Surrogate-model predictions

- ZrAl3(001) (I4/mmm) on a TiC(100) (Fm-3m) substrate: estimated r2SCAN+rVV10 work of separation per unit area 2.24 J m⁻²